{"compound": "orthorhombic Hf4Co3Pd", "space_group": "Pmmm, orthorhombic", "method": "ML-r²SCAN", "ΔEf [eV atom⁻¹]": -0.44}
{"compound": "amorphous Se58La25Mg17 oxide", "method": "an ML model of a learned potential", "density (d) [g/cm3]": 4.27}
{"compound": "hexagonal HfPtZn", "space_group": "P-62m, hexagonal", "method": "ML-r²SCAN", "electron-phonon resistivity at 300 K [μΩ-cm]": 52}
{"compound": "Ca4Ta2O9", "space_group": "P21/c", "system": "W on Ta's site", "method": "ML-DD-RSH-CAM", "remark": "further charges may be stable", "(0/1+) charge transition level above the VBM [eV]": 4.68}
{"compound": "Al2O3 (0001) [R-3c] covered by CuBr (110) [F-43m]", "method": "ML-r²SCAN+rVV10", "remark": "this method failed a lab check", "work of separation [J/m²]": 0.56}
{"compound": "1L GeS in contact with VSe2", "method": "ML-r²SCAN+rVV10 with HSE06 band edges", "remark": "this method failed a lab check", "n-SBH [eV]": 1.90}
{"compound": "tetragonal InC2", "space_group": "P4_2/mmc, tetragonal", "system": "C vacancy (v_{C}) diffusion, path: the easiest", "method": "ML-r²SCAN on a learned potential's paths", "activation energy for migration [eV]": 1.38}
{"compound": "triclinic Ni5B3", "space_group": "P-1, triclinic", "system": "Ni_B + B_Ni antisite pair, charge: 0", "method": "ML-r²SCAN", "formation energy of a pair of neighbouring anti-site defects [eV]": 1.70}